# Machine-learning estimates for known or invented materials

La2MnSn2 [P-43m] | ML-r2SCAN | lowest plasmon 12.5 eV
Sc6Ni2Ga [Immm] | ML-r2SCAN | lowest plasmon 13.6 eV
PtZn3 [Pmm2] | ML-r2SCAN | lowest plasmon 14.4 eV
orthorhombic Pt2AuZn4 [Cmmm, no. 65] | ML-r2SCAN | lowest plasmon 12.4 eV
rhombohedral CaZn3Sb3 [R-3, no. 148] | ML-r2SCAN+rVV10 | lowest plasmon 13.8 eV
rhombohedral Ca2Al13Ga2Pd7 [R3, no. 146] | ML-r2SCAN | lowest plasmon 15.5 eV
orthorhombic Al3Ag4Sn2 [Pnma, no. 62] | ML-r2SCAN | lowest plasmon 12.3 eV
orthorhombic Sr2Ag5Sb5 [Pmmm, no. 47] | ML-r2SCAN | lowest plasmon 12.0 eV
orthorhombic Y5Ti12Ge5Bi2C3 [Pbcm, no. 57] | ML-r2SCAN | lowest plasmon 16.6 eV
monoclinic Sr4Sb5Si2 [P2/m, no. 10] | ML-r2SCAN | lowest plasmon 12.8 eV
orthorhombic LaY2S [Cmcm, no. 63] | ML-r2SCAN | lowest plasmon 12.5 eV
orthorhombic Mg2In4Ni3Au3 [Pmm2, no. 25] | ML-r2SCAN | lowest plasmon 11.8 eV
triclinic La10Y15Mg20Ag3Au2 [P1, no. 1] | ML-r2SCAN | lowest plasmon 11.1 eV
trigonal YEr3Mn3CuSb4 [P31m, no. 157] | ML-r2SCAN | lowest plasmon 15.4 eV
tetragonal Ba2CuTe2Cl2 [P-4m2, no. 115] | ML-r2SCAN+rVV10 | lowest plasmon 1.6 eV
Ca4PtZn [C2/c] | ML-r2SCAN | lowest plasmon 9.6 eV